* Ir(001)/Ti-terminated Ti5Si3(0001): ML-r2SCAN+rVV10 (remark: this method failed a lab check) work of adhesion (at most twice the metal's surface energy) 5.5 J/m²
* Pb(111)/rutile-type SiO2(100): ML-r2SCAN+rVV10 (remark: this method failed a lab check) work of adhesion (at most twice the metal's surface energy) 0.250 J/m²
* Na(110)/ZnO(10−10): ML-r2SCAN+rVV10 (remark: this method failed a lab check) work of adhesion (at most twice the metal's surface energy) 0.55 J/m²
* Ni(001)/NiSi(011): ML-r2SCAN+rVV10 (remark: this method failed a lab check) work of adhesion (at most twice the metal's surface energy) 4.05 J/m²
* Mo(110) on ZrO2(001) (tetragonal zirconia structure): ML-r2SCAN+rVV10 (remark: this method failed a lab check) work of adhesion (at most twice the metal's surface energy) 2.17 J/m²
* Al(111)/polar orthorhombic hafnia-type ZrO2(210): ML-r2SCAN+rVV10 (remark: this method failed a lab check) work of adhesion (at most twice the metal's surface energy) 1.17 J/m²
* CuPd(110) on Ta-ended Ta2B(001) (CuAl2 structure): ML-r2SCAN+rVV10 (remark: this method failed a lab check) work of adhesion (at most twice the metal's surface energy) 3.95 J/m²
* Au(001)/Ti2N(110): ML-r2SCAN+rVV10 (remark: this method failed a lab check) work of adhesion (at most twice the metal's surface energy) 2.76 J/m²
* Co(0001)/WSi2(101): ML-r2SCAN+rVV10 (remark: this method failed a lab check) work of adhesion (at most twice the metal's surface energy) 4.01 J/m²
* Ga(010) on NaTaO3(010) (orthorhombic perovskite structure): ML-r2SCAN+rVV10 (remark: this method failed a lab check) work of adhesion (at most twice the metal's surface energy) 0.56 J/m²
* Ni(111)/OsO2(101): ML-r2SCAN+rVV10 (remark: this method failed a lab check) work of adhesion (at most twice the metal's surface energy) 2.69 J/m²
* TiN(001)/BeAl2O4(100): ML-r2SCAN+rVV10 (remark: this method failed a lab check) work of adhesion (at most twice the metal's surface energy) 1.36 J/m²